K2PrSbSe3S in Cmc21 was studied in ML-r²SCAN, where its static dielectric constant equals 23.

Within ML-r2SCAN+rVV10, the (11-20) surface of Rb6OF4 in R-3c is found to have a surface energy per unit area of 0.3 J/m^2.

The (001) surface of NbPd3Te in Amm2 was studied in ML-r2SCAN+rVV10, where its work function φ equals 4.5 eV.

melt-quenched amorphous Zr₀.₇₃Nb₀.₂₇ was studied in ML-r²SCAN (remark: a learned potential made the glass), where its mass density ρ_m equals 7.0 g/cm3.

Ca₂ZnC₃O₉ in P2₁2₁2₁ was studied in ML-r²SCAN, where its incompressibility equals 76 GPa.

Within ML-r2SCANh, HfPoO₄ in C2/c is found to have a static dielectric constant of 49.

Al₄Au₃Y₂Si in P-4m2 was studied in ML-r²SCAN, where its free-carrier plasma frequency equals 4.7 eV.

Within ML-HSE, SrAg4Bi2 in I4/mmm is found to have an estimated electronic band gap of 0.0 eV.

Within ML-r2SCAN with HSE06 band edges, NbRh/InAlAs₂(001) (remark: this method failed a lab check) is found to have a Schottky barrier to the conduction band of 0.6 eV.

Within ML-HSE06+SOC, the In₀.₄₃₇₅Al₀.₅₆₂₅As₀.₂₅P₀.₇₅/GaP heterojunction, coherently strained to (001)-oriented In₀.₁₂₅Al₀.₈₁₂₅Ga₀.₀₆₂₅As₀.₀₆₂₅P₀.₉₃₇₅ (remark: this method failed a lab check) is found to have an electron barrier from In₀.₄₃₇₅Al₀.₅₆₂₅As₀.₂₅P₀.₇₅ into GaP of 0.2 eV.

MnNaIn₂F₆ in P-3m1 was studied in ML-HSE, where its estimated electronic band gap equals 2.0 eV.

Within ML-r2SCAN+rVV10 with HSE06 band edges, Pt(110) deposited on AlSb(110) (remark: this method failed a lab check) is found to have a Schottky barrier to the conduction band of 1.0 eV.

R-3m RbSmO2(0001) on I-42d CuGaSe2(110) was studied in ML-r2SCAN+rVV10 with HSE06 band edges (remark: 4f levels left out), where its hole barrier from RbSmO₂ into CuGaSe₂ equals 0.6 eV.

Ba-site Tb in Ba₃GeO in Pnma was studied in an ML model of the study of a defect (r2SCAN+rVV10, against HSE06's band edges) (remark: further charges may be stable), where its defect formation energy at mid-gap under the most favorable growth conditions equals 0.6 eV.

Within ML-r²SCAN, glassy Al₀.₄Ti₀.₂₈Ta₀.₂₃Si₀.₀₉O₁.₉₂ (remark: a learned potential made the glass) is found to have an ε(0) of 14.

InRbTe in Pnma was studied in ML-r²SCAN (remark: without LO-TO splitting), where its maximum zone-center phonon frequency (no LO-TO splitting) equals 163 cm^-1.